Output of a DFT surrogate for possibly hypothetical materials (not simulated directly):

Compound; Functional; Remark; Conduction band offset (insulator relative to the semiconductor) [eV]
a-Al₀.₆Y₀.₄O₁.₅/4H-SiC interface; ML-r²SCAN with hybrid band edges; "a learned potential made the glass; this method failed a lab check"; 0.78